Values estimated by a neural network for materials that may not exist:

ML-r2SCAN meta-GGA run on Ag (P6₃/mmc, #194), Pt as a dilute alloying solute finished: heat of solution from its element = 0.0 eV
ML-r2SCAN+rVV10 with HSE06 band edges run on cadmium beryllium selenide (CdBe₂Se₃) (P3̄m1, #164), vacant Se site (Va_Se) (remark: further charges may be stable) finished: transition level above valence band (+1/0) = 1.1 eV
ML-r2SCAN meta-GGA run on crystalline W3MoN4 on amorphous HfSiO4 (remark: a learned potential made the glass) finished: unrelaxed work of separation = 0.9 J/m²
ML-r2SCAN+rVV10 run on ZrGeTeO3 (Cmc21), at 300 K finished: isotopically pure lattice thermal conductivity = 8 W/(m K)
ML-HSE06+SOC run on InAsP (P fraction 0.75)/In₀.₃₁₂₅Al₀.₆₈₇₅As₀.₅P₀.₅ interface (substrate: InAs(001)) (remark: this method failed a lab check) finished: electron barrier from the first layer into the second = 0.5 eV
ML-r2SCAN+rVV10 run on amorphous 71.4SnO₂–20.5GeO₂–4.9P₂O₅–3.2Al₂O₃ (mol%) (remark: a learned potential made the glass) finished: density = 5.6 g/cm³
ML-HSE06 hybrid DFT run on C18H6Te3 (P21) finished: estimated band gap = 2.3 eV
ML-r2SCAN meta-GGA run on Hf₆O₂₄Sr₈ThTi (P1̄, #2) finished: hole mass = 3 m_e